Estimates for ideal, clean interfaces

- tetragonal HfH2 (101) grown on rhombohedral RbErS2 (10-14): surrogate r2SCAN+rVV10 (remark: this method failed a lab check: work of separation) work of separation 0.86 J/m²
- trigonal SrSb2O6 (10-11) grown on ferroelectric orthorhombic ZrO2 (110): surrogate r2SCAN+rVV10 work of separation 1.95 J/m²
- hexagonal ScB2 (11-20) grown on orthorhombic SrBi2Ta2O9 (100): surrogate r2SCAN+rVV10 (remark: this method failed a lab check: work of separation) work of separation 3.5 J/m²
- P63/mmc Hf(10-11) on R-3 CaSnO3(0001): surrogate r2SCAN+rVV10 (remark: this method failed a lab check: work of separation) work of separation 1.89 J/m²